Rough figures, taken from calculations and perturbed at random

Within approximate hybrid DFT (HSE06), aluminum-vacancy-assisted migration of aluminum-site germanium in wurtzite aluminum nitride (2- charge state) is found to have a barrier to migration along the (0 0 1) plane of 2.33 eV.